# A fitted model's guesses for materials that may not exist

Task: estimate the ML model of the study of adsorption in HSE06+D4 (starting from r2SCAN's structures) result for the LaCuGa(023) surface (space group No. 63).
Answer: adsorption energy of H by HSE06+D4 -0.78 eV

Task: estimate the ML model of a dielectric-dependent hybrid + SOC result for the Pb0.5Ca0.5HfO3/Pb0.5Sr0.5SnO3 heterojunction, strained to BaZr0.75Ti0.25O3 (001) (remark: this method failed a lab check).
Answer: hole barrier from the first layer into the second 0.58 eV

Task: estimate the ML-r2SCAN+U result for Li2AcTiMnNiO8 (space group No. 149) (remark: without LO-TO splitting).
Answer: highest zone-center phonon frequency 700 cm⁻¹

Q: What does ML-HSE give for BaScInSi3O10 (space group No. 2)?
A: The electronic permittivity is 3.04.